formula & theory & remark & result \\
\hline
a-Zr$_{0.9}$La$_{0.1}$O$_{1.95}$/1L-WS$_2$ interface & ML-r²SCAN with hybrid band edges & a learned potential made the glass; this method failed a lab check & conduction band offset (Zr$_{0.9}$La$_{0.1}$O$_{1.95}$ minus WS$_2$) 1.8 eV \\
a-Ga$_{0.8}$Al$_{0.2}$O$_{1.5}$/1L-WSe$_2$ interface & ML-r²SCAN with hybrid band edges & a learned potential made the glass; this method failed a lab check & conduction band offset (Ga$_{0.8}$Al$_{0.2}$O$_{1.5}$ minus WSe$_2$) -0.4 eV \\
a-AlLaO$_3$/InAs interface & ML-r²SCAN with hybrid band edges & a learned potential made the glass; this method failed a lab check & conduction band offset (AlLaO$_3$ minus InAs) 3.6 eV \\
amorphous Dy0.8Si0.2O1.6 on 3C-SiC & ML-r²SCAN with hybrid band edges & a learned potential made the glass; this method failed a lab check; 4f levels left out & conduction band offset (Dy$_{0.8}$Si$_{0.2}$O$_{1.6}$ minus 3C-SiC) 3.0 eV \\
a-Ba$_{0.6}$Si$_{0.4}$O$_{1.02}$N$_{0.25}$/GaAs interface & ML-r²SCAN with hybrid band edges, after melting in r²SCAN & this method failed a lab check & conduction band offset (Ba$_{0.6}$Si$_{0.4}$O$_{1.02}$N$_{0.25}$ minus GaAs) 1.7 eV \\
a-Si$_{0.6}$Sc$_{0.4}$O$_{1.8}$/4H-SiC interface & ML-r²SCAN with hybrid band edges & a learned potential made the glass; this method failed a lab check & conduction band offset (Si$_{0.6}$Sc$_{0.4}$O$_{1.8}$ minus 4H-SiC) 2.1 eV \\
a-Si$_{0.6}$Nb$_{0.4}$O$_{1.6}$N$_{0.4}$/GaN interface & ML-r²SCAN with hybrid band edges & a learned potential made the glass; this method failed a lab check & conduction band offset (Si$_{0.6}$Nb$_{0.4}$O$_{1.6}$N$_{0.4}$ minus GaN) 1.3 eV \\
a-Y$_{0.6}$Be$_{0.4}$O$_{1.3}$/4H-SiC interface & ML-r²SCAN with hybrid band edges & a learned potential made the glass; this method failed a lab check & conduction band offset (Y$_{0.6}$Be$_{0.4}$O$_{1.3}$ minus 4H-SiC) 0.6 eV \\
a-Hf$_{0.6}$Pr$_{0.4}$O$_{1.8}$/Ge interface & ML-r²SCAN with hybrid band edges, after melting in r²SCAN & this method failed a lab check; 4f levels left out & conduction band offset (Hf$_{0.6}$Pr$_{0.4}$O$_{1.8}$ minus Ge) 2.8 eV \\
a-Sr$_2$Ac$_2$O$_5$/1L-MoS$_2$ interface & ML-r²SCAN with hybrid band edges & a learned potential made the glass; this method failed a lab check & conduction band offset (Sr$_2$Ac$_2$O$_5$ minus MoS$_2$) 3.1 eV \\
a-Ca$_{0.7}$Al$_{0.3}$O$_{0.84}$N$_{0.21}$/GaAs interface & ML-r²SCAN with hybrid band edges & a learned potential made the glass; this method failed a lab check & conduction band offset (Ca$_{0.7}$Al$_{0.3}$O$_{0.84}$N$_{0.21}$ minus GaAs) 1.3 eV \\
a-Sc$_{0.8}$Zn$_{0.2}$O$_{1.4}$/GaN interface & ML-r²SCAN with hybrid band edges & a learned potential made the glass; this method failed a lab check & conduction band offset (Sc$_{0.8}$Zn$_{0.2}$O$_{1.4}$ minus GaN) 1.5 eV \\
a-Ho$_2$Ti$_2$O$_7$/Si interface & ML-r²SCAN with hybrid band edges & a learned potential made the glass; this method failed a lab check; 4f levels left out & conduction band offset (Ho$_2$Ti$_2$O$_7$ minus Si) 0.8 eV \\
a-Sc$_{0.6}$Ge$_{0.4}$O$_{1.7}$/4H-SiC interface & ML-r²SCAN with hybrid band edges & a learned potential made the glass; this method failed a lab check & conduction band offset (Sc$_{0.6}$Ge$_{0.4}$O$_{1.7}$ minus 4H-SiC) 0.6 eV \\
a-HfO$_{1.71}$N$_{0.19}$/4H-SiC interface & ML-r²SCAN with hybrid band edges & a learned potential made the glass; this method failed a lab check & conduction band offset (Hf$_1$O$_{1.71}$N$_{0.19}$ minus 4H-SiC) 0.6 eV \\
a-Y$_{0.9}$Sm$_{0.1}$O$_{1.5}$/GaN interface & ML-r²SCAN with hybrid band edges & a learned potential made the glass; this method failed a lab check; 4f levels left out & conduction band offset (Y$_{0.9}$Sm$_{0.1}$O$_{1.5}$ minus GaN) 1.3 eV \\
a-SrO/1L-WSe$_2$ interface & ML-r²SCAN with hybrid band edges & a learned potential made the glass; this method failed a lab check & conduction band offset (SrO minus WSe$_2$) 2.2 eV \\
amorphous Hf0.8Lu0.2O1.9 on 4H-SiC & ML-r²SCAN with hybrid band edges & a learned potential made the glass; this method failed a lab check & conduction band offset (Hf$_{0.8}$Lu$_{0.2}$O$_{1.9}$ minus 4H-SiC) 0.8 eV \\
a-Si$_{0.8}$B$_{0.2}$O$_{1.16}$N$_{0.5}$/4H-SiC interface & ML-r²SCAN with hybrid band edges & a learned potential made the glass; this method failed a lab check & conduction band offset (Si$_{0.8}$B$_{0.2}$O$_{1.16}$N$_{0.5}$ minus 4H-SiC) 2.8 eV \\
a-Sc$_{0.6}$Sn$_{0.4}$O$_{1.7}$/Si interface & ML-r²SCAN with hybrid band edges & a learned potential made the glass; this method failed a lab check & conduction band offset (Sc$_{0.6}$Sn$_{0.4}$O$_{1.7}$ minus Si) 0.3 eV \\
amorphous Ti0.6Zn0.4O1.6 on monolayer MoTe2 & ML-r²SCAN with hybrid band edges & a learned potential made the glass; this method failed a lab check & conduction band offset (Ti$_{0.6}$Zn$_{0.4}$O$_{1.6}$ minus MoTe$_2$) 0.6 eV \\
a-ScSmO$_3$/1L-MoSe$_2$ interface & ML-r²SCAN with hybrid band edges & a learned potential made the glass; this method failed a lab check; 4f levels left out & conduction band offset (ScSmO$_3$ minus MoSe$_2$) 2.9 eV \\
amorphous Si0.7Be0.3O1.7 on GaN & ML-r²SCAN with hybrid band edges & a learned potential made the glass; this method failed a lab check & conduction band offset (Si$_{0.7}$Be$_{0.3}$O$_{1.7}$ minus GaN) 4.1 eV \\
a-Al$_{0.5}$Sc$_{0.5}$O$_{0.91}$N$_{0.39}$/1L-WS$_2$ interface & ML-r²SCAN with hybrid band edges & a learned potential made the glass; this method failed a lab check & conduction band offset (Al$_{0.5}$Sc$_{0.5}$O$_{0.91}$N$_{0.39}$ minus WS$_2$) 2.0 eV \\
a-Ca$_2$Nb$_2$O$_7$/Si interface & ML-r²SCAN with hybrid band edges & a learned potential made the glass; this method failed a lab check & conduction band offset (Ca$_2$Nb$_2$O$_7$ minus Si) 0.8 eV \\
a-Ti$_{0.6}$Ga$_{0.4}$O$_{1.1}$N$_{0.47}$/SiGe$_3$ interface & ML-r²SCAN with hybrid band edges & a learned potential made the glass; this method failed a lab check & conduction band offset (Ti$_{0.6}$Ga$_{0.4}$O$_{1.1}$N$_{0.47}$ minus SiGe$_3$) 0.7 eV \\
a-B$_{0.5}$Ti$_{0.5}$O$_{1.07}$N$_{0.46}$/InP interface & ML-r²SCAN with hybrid band edges & a learned potential made the glass; this method failed a lab check & conduction band offset (B$_{0.5}$Ti$_{0.5}$O$_{1.07}$N$_{0.46}$ minus InP) 1.6 eV \\
amorphous AlTaO4 on 4H-SiC & ML-r²SCAN with hybrid band edges & a learned potential made the glass; this method failed a lab check & conduction band offset (AlTaO$_4$ minus 4H-SiC) 0.6 eV \\
a-Ta$_{0.7}$Ga$_{0.3}$O$_{2.2}$/1L-MoS$_2$ interface & ML-r²SCAN with hybrid band edges & a learned potential made the glass; this method failed a lab check & conduction band offset (Ta$_{0.7}$Ga$_{0.3}$O$_{2.2}$ minus MoS$_2$) 1.3 eV \\
a-Sc$_{0.8}$In$_{0.2}$O$_{1.5}$/GaN interface & ML-r²SCAN with hybrid band edges & a learned potential made the glass; this method failed a lab check & conduction band offset (Sc$_{0.8}$In$_{0.2}$O$_{1.5}$ minus GaN) 0.7 eV \\
a-Al$_{0.5}$Si$_{0.5}$O$_{0.39}$N$_{0.91}$/GaN interface & ML-r²SCAN with hybrid band edges & a learned potential made the glass; this method failed a lab check & conduction band offset (Al$_{0.5}$Si$_{0.5}$O$_{0.39}$N$_{0.91}$ minus GaN) 2.1 eV \\
a-Nb$_{0.8}$Hf$_{0.2}$S$_{2.06}$N$_{0.23}$/GaN interface & ML-r²SCAN with hybrid band edges & a learned potential made the glass; this method failed a lab check & conduction band offset (Nb$_{0.8}$Hf$_{0.2}$S$_{2.06}$N$_{0.23}$ minus GaN) 0.7 eV \\